Rough figures, taken from calculations and perturbed at random

β-Ga2O3, Mg-on-Ga substitution immediately neighbouring Fe on the Ga sublattice by approximate HSE06 => +1/0 charge-state transition energy above the VBM 0.83 eV